Machine-learning estimates for materials that may not exist.

| compound | symmetry | method | result |
|---|---|---|---|
| a-S0.76Ga0.09Sb0.09Ge0.06 | - | an ML model of a learned potential | mass density (ρ) 2.84 g/cc |
| CrAsS3 | Pnma | ML-r2SCAN+rVV10 | modulus of rigidity 25.0 GPa |